a-Ga<sub>5</sub>Sb<sub>11</sub>Se<sub>84</sub> (at.%)
functional: ML-HSE06
remark: a learned potential made the glass
predicted gap without tail states: 1.72 eV